ML-DFT (r2SCAN) gives BaWO4 (#166) an εs of 9.

ML-DFT (r2SCAN) predicts that CaHfSc2TiS8 (#146) has an εs of 32.

ML-DFT (r2SCAN) predicts that AlOF (#166) has an εs of 5.8.

ML-DFT (r2SCAN) gives ScMo2O7F (#13) an εs of 17.

ML-DFT (r2SCAN) gives BaSi2O5 (#162) an εs of 11.

ML-r2SCAN+U and HSE06 gives Co2Mn3O8 (#212) an εs of 12.

ML-r2SCAN and r2SCAN+rVV10 gives CdBeTe2 (#33) an εs of 10.

ML-DFT (r2SCAN) predicts that Ba3BiPt2O2F13 (#1) has an εs of 10.

ML-r2SCAN+U and HSE06 gives Ra5Y8Mn4O21 (#87) an εs of 21.

ML-r2SCAN and HSE06 gives K3LuSi2O7 (#194) an εs of 8.

ML-r2SCAN and HSE06 predicts that spinel ZnCr2Se4 has an εs of 11.

ML-r2SCAN+U and HSE06 gives double perovskite Ca2CoTeO6 an εs of 13.